Values estimated by a neural network for known or invented materials

Calculations on the InP–InGaAs (In fraction 0.625) heterointerface grown on In0.5Al0.5As(001) with ML-HSE06 + SOC (remark: this method failed a lab check) yield a conduction band discontinuity ΔE_c (positive if higher in In0.625Ga0.375As) of -0.39 eV.

With ML-r2SCAN, we obtain for the (10-10) surface of BaRu2Al9 (space group P6/mmm) a work function Φ of 3.42 eV.

With ML-r2SCAN, we obtain for monoclinic Zn2Sn2AsP3 (space group C2/c) an ε(0) of 13.7.

With ML-r²SCAN+rVV10, we obtain for cubic TiY3CoP4 (space group F-43m) an E_form of -1.32 eV/atom.